Learned estimates of DFT results for materials that may not exist (not calculations)

ML-r²SCAN run on Zn6Cu5Ga (P-3m1, no. 164) finished: plasma energy ħω_p (r2SCAN) = 8.28 eV
ML-r2SCAN, from the Fermi surface run on Ir2CrO7 (P21, no. 4) finished: average plasma frequency ωp = 1.53 eV
ML-r2SCAN+rVV10 run on In18Te9Se4O2 (R-3m, no. 166) finished: unscreened plasma frequency = 1.69 eV
ML-r²SCAN run on GaY2RhSc4 (R-3m, no. 166) finished: unscreened plasma frequency = 2.26 eV
ML-r²SCAN run on CuPd6Mn (Fm-3m, no. 225) finished: unscreened plasma frequency = 5.10 eV
ML-r²SCAN run on InMn5Y2B2 (P4/mbm, no. 127) finished: unscreened plasma frequency = 2.58 eV
ML-r²SCAN run on Y6Zn53CuRh (R-3m) finished: plasma energy ħω_p (r2SCAN) = 3.66 eV
ML-r²SCAN run on CuPt2La2 (P2/c, no. 13) finished: unscreened plasma frequency = 2.84 eV